Learned estimates of DFT results for materials that may not exist (not simulated directly):

* film of In(101) on LaPO4(010) (monazite type): ML-r2SCAN+rVV10 with HSE06 band edges electron Schottky barrier 3.16 eV
* Ra3SnO (Pm-3m), (210) surface: ML-r2SCAN meta-GGA electron work function 2.26 eV